Surrogate-model predictions for real and hypothetical materials (not simulated directly)

La2Gd2B8Pt3C9 [P4mm] was studied in ML-r2SCAN, where its bulk modulus B equals 180 GPa.
Within ML-r²SCAN+U, ZnNiMnO4 [P4_122] is found to have a bulk modulus B of 190 GPa.